A fitted model's guesses for known or invented materials.

formula	space group	method	bulk modulus [GPa]
Bi<sub>3</sub>Se<sub>4</sub>	R-3m	ML-r2SCAN+rVV10	38